Estimated by a model fitted to DFT

| Compound | Method | Work of separation W_sep [J/m^2] |
|---|---|---|
| cubic ZnSe(110)/cubic Ar(100) interface | ML-predicted r2SCAN+rVV10 | 0.13 |